# Output of a DFT surrogate for possibly hypothetical materials

| compound | functional | remark | result |
|---|---|---|---|
| amorphous Ga13Sb4Se13S70 | ML-HSE06 | a learned potential made the glass | estimated gap without tail states 2.1 eV |
| amorphous (TiO2)0.5(SiO2)0.45(MgO)0.05 | ML-HSE06 | a learned potential made the glass | estimated gap with tail states 4.3 eV |
| amorphous (SiO2)0.76(MgO)0.24 | ML-r²SCAN | a learned potential made the glass | estimated gap with tail states 4.5 eV |
| amorphous Si0.56Sc0.44O1.478N0.202 | ML-HSE06 | a learned potential made the glass | estimated gap with tail states 4.7 eV |
| amorphous As36Sb9Se55 | ML-HSE06 | a learned potential made the glass | estimated gap without tail states 2.1 eV |
| amorphous Ge33Si20Se33S14 | ML-HSE06 | a learned potential made the glass | estimated gap without tail states 2.0 eV |
| amorphous Ge24Si7As6S42Se21 | ML-HSE06 | a learned potential made the glass | estimated gap without tail states 2.6 eV |
| amorphous Si0.69La0.25Ta0.06O1.385N0.346 | ML-r²SCAN | a learned potential made the glass | estimated gap with tail states 3.3 eV |
| amorphous (La2O3)0.395(Ta2O5)0.218(SiO2)0.387 | ML-r²SCAN | a learned potential made the glass | estimated gap with tail states 4.2 eV |
| amorphous Ge15Te32Se53 | ML-HSE06 | a learned potential made the glass | estimated gap without tail states 1.8 eV |
| amorphous Si0.72Al0.28O1.029N0.554 | ML-HSE06 | a learned potential made the glass | estimated gap with tail states 4.7 eV |
| amorphous Si0.92Y0.08O1.627N0.222 | ML-HSE06 | a learned potential made the glass | estimated gap with tail states 5.0 eV |
| amorphous Y58As42 oxynitride with 5% N | ML-HSE06 | a learned potential made the glass | estimated gap with tail states 4.5 eV |
| amorphous As74Ta26 oxynitride with 20% N | ML-HSE06 | a learned potential made the glass | estimated gap with tail states 3.3 eV |
| amorphous Si0.82Ta0.09Mg0.09O1.546N0.273 | ML-HSE06 | a learned potential made the glass | estimated gap with tail states 4.1 eV |
| amorphous Si0.96Al0.04O1.074N0.604 | ML-r²SCAN | a learned potential made the glass | estimated gap with tail states 3.7 eV |
| amorphous Sb12Se88 | ML-HSE06 | a learned potential made the glass | estimated gap without tail states 1.8 eV |
| amorphous (SiO2)0.857(Y2O3)0.143 | ML-HSE06 | a learned potential made the glass | estimated gap with tail states 5.9 eV |
| amorphous (SiO2)0.487(Al2O3)0.191(Sc2O3)0.125(MgO)0.197 | ML-HSE06 | a learned potential made the glass | estimated gap with tail states 5.5 eV |
| amorphous Si94Sr6 oxynitride with 12% N | ML-r²SCAN | a learned potential made the glass | estimated gap with tail states 3.9 eV |
| amorphous Ge33Si19Te15Se33 | ML-HSE06 | a learned potential made the glass | estimated gap without tail states 1.7 eV |
| amorphous (Al2O3)0.55(SiO2)0.233(MgO)0.217 | ML-r²SCAN | a learned potential made the glass | estimated gap with tail states 4.1 eV |
| amorphous Si75Ta25 oxynitride with 34% N | ML-HSE06 | a learned potential made the glass | estimated gap with tail states 3.3 eV |
| amorphous (SiO2)0.61(TiO2)0.39 | ML-HSE06 | a learned potential made the glass | estimated gap with tail states 4.6 eV |